According to ML-r2SCAN, Ruddlesden–Popper K<sub>2</sub>SrTa<sub>2</sub>O<sub>7</sub> has an elastic constant C<sub>66</sub> of 81.9 GPa. At the ML-r2SCAN with HSE06 band edges level, the AlP(001)/CrB interface (remark: this method failed a lab check) shows an E<sub>F</sub> − E<sub>v</sub> at the interface of 1.59 eV. At the ML-r2SCAN shifted to the HSE06 gap level, Ag1 Pb1 Se3 Tm1 (space group Pnma) shows an energy at which direct absorption first reaches 1 per micrometre of 2.30 eV. According to ML-r2SCAN+rVV10, Ibam Ti6Ge5(010) on Pm-3m Ni3Si(110) has a shortest distance across the interface of 2.27 angstrom.